Estimates for ideal, clean interfaces

Formula  Theory  Remark  Result
Pt(001)/zinc blende-type SiC(110)  surrogate r²SCAN+rVV10  this method failed its lab check  reversible work per unit area to separate the interface into two free surfaces 3.95 J/m²
Fm-3m Cu(111) covered by P63/mmc Co(10-10)  surrogate r²SCAN+rVV10  -  work per unit area to separate the interface into two free surfaces 3.66 J/m²
Cmcm V2B3(111) covered by P21/m ZrTe3(001)  surrogate r²SCAN+rVV10  -  work per unit area to separate the interface into two free surfaces 1.03 J/m²
P6/mmm YSi2(10-11) on Fm-3m HfC(100)  surrogate r²SCAN+rVV10  -  work per unit area to separate the interface into two free surfaces 1.73 J/m²
Im-3m Fe(100) covered by Fd-3m Ti2C(100)  surrogate r²SCAN+rVV10  -  work per unit area to separate the interface into two free surfaces 3.61 J/m²
P-3m1 Mg3Sb2(10-11) on R-3m RbLuS2(0001)  surrogate r²SCAN+rVV10  -  work per unit area to separate the interface into two free surfaces 0.24 J/m²
Pm-3m LaMg(100) covered by Fm-3m TbAs(100)  surrogate r²SCAN+rVV10  -  work per unit area to separate the interface into two free surfaces 2.04 J/m²
P6/mmm HfB2(11-20) on Pnma PdSi(011)  surrogate r²SCAN+rVV10  -  work per unit area to separate the interface into two free surfaces 3.91 J/m²